Neural-network predictions for possibly hypothetical materials:

We ran ML-r2SCAN+rVV10 on the (111) surface of Tl2N2Cl (C2/m) and found that its workfunction is 3.92 eV.
When AlInN$_{2}$(010) (Pmc2$_{1}$) [wurtzite (10-10)]/MoSe$_{2}$(0001) (P6$_{3}$/mmc) is calculated with ML-r2SCAN+rVV10 with HSE06 band edges, the valence-band edge of the film above that of the substrate is -0.47 eV.
We ran ML-r2SCAN+rVV10 with HSE06 band edges on an Yb substitutional on Pb (Yb$_{\mathrm{Pb}}$) in PbS (lead monosulfide) (Fm-3m, cubic) (in the growth that favours it most) (remark: further charges may be stable) and found that its defect formation energy at mid-gap is 0.13 eV.
When Au(111) on Mg-ended KMgF3(001) (cubic perovskite structure) is calculated with ML-r2SCAN+rVV10 (remark: this method failed a lab check), the interface separation energy is 0.48 J m⁻².
When SrAl$_{2}$Si$_{2}$Se$_{8}$ (P-3, trigonal) is calculated with ML-HSE06, the high-frequency dielectric constant is 4.91.
We ran ML-r²SCAN on Cr$_{10}$Si$_{6}$In (P-31m, trigonal) and found that its ω$_{p}$ is 1.67 eV.
When BaAl$_{2}$S$_{4}$ (barium aluminum sulfide) (P4/nbm, tetragonal) is calculated with ML-r2SCAN+rVV10 (remark: without LO-TO splitting), the top zone-centre optical mode is 520 cm-1.
When C14H14Cl2CuN2 (P-1) is calculated with an ML model of an optimally tuned hybrid with spin-orbit coupling, the predicted E$_{gap}$ is 4.19 eV.
When ReIn(GeO$_{3}$)$_{2}$ (P-1, triclinic) (at 300 K) is calculated with ML-r2SCAN+U, the isotopically pure lattice thermal conductivity is 5.4 W m-1 K-1.
We ran ML-r²SCAN on a (101)-oriented Zr$_{3}$Ga$_{2}$ surface (P4/mbm, tetragonal) and found that its workfunction is 3.75 eV.
When c-BN(110) contacted by V$_{2}$H is calculated with ML-r2SCAN with HSE06 band edges (remark: this method failed a lab check), the n-SBH is 3.23 eV.
We ran ML-r²SCAN on NiPdV$_{2}$ (P4/mmm, tetragonal) and found that its ω$_{p}$ is 4.76 eV.
We ran ML-r²SCAN on the (10-11) surface of Pb5Hf4ZrO15 (R3c) and found that its VBM depth below vacuum is 5.64 eV.
When Ni$_{2}$IrPt$_{3}$ (Cmmm, orthorhombic) is calculated with ML-r²SCAN, the G is 110 GPa.
When Gd(SH)S (P2$_{1}$/m, monoclinic) is calculated with ML-r²SCAN, the m$_{h}$* is 0.85 mₑ.
We ran ML-r²SCAN on a (0001)-oriented Li$_{2}$Ac$_{2}$P$_{2}$H$_{4}$O$_{11}$ surface (R3m, rhombohedral) and found that its surface energy per unit area is 0.51 J m⁻².